trigonal platinum diselenide (0001) on top of cubic FeNi3 (100) was studied in ML-r²SCAN+rVV10 (remark: this method failed a lab check), where its work of separation (WoS) equals 2.0 J m⁻².